ML estimates for possibly hypothetical materials (not simulated directly).

With ML-r²SCAN, we obtain for amorphous Si66Ta34 oxynitride with 12% N (remark: a learned potential made the glass) an energy of formation of -2.64 eV atom⁻¹.

With ML-r2SCAN+D3, we obtain for non-crystalline Ge36Si18B27Te19 (remark: a learned potential made the glass) an energy of formation of -0.25 eV atom⁻¹.

With ML-r2SCAN+D3, we obtain for amorphous Sb27Ga13Se60 (remark: a learned potential made the glass) an energy of formation of -0.32 eV atom⁻¹.

Calculations on non-crystalline Ga8Ge24Te13Se55 with ML-r2SCAN+D3 (remark: a learned potential made the glass) yield an energy of formation of -0.21 eV atom⁻¹.

Calculations on non-crystalline Al0.68Sr0.32O0.862N0.319 with ML-r²SCAN (remark: a learned potential made the glass) yield an energy of formation of -2.59 eV atom⁻¹.

Calculations on non-crystalline Ga12Al7Ge24Te46Se11 with ML-r2SCAN+D3 (remark: a learned potential made the glass) yield an energy of formation of -0.17 eV atom⁻¹.

With ML-r2SCAN+D3, we obtain for non-crystalline Ga12Ge9Te28Se51 (remark: a learned potential made the glass) an energy of formation of -0.17 eV atom⁻¹.

Calculations on amorphous Sb21Si16Ge11Se52 with ML-r2SCAN+D3 (remark: a learned potential made the glass) yield an energy of formation of -0.20 eV atom⁻¹.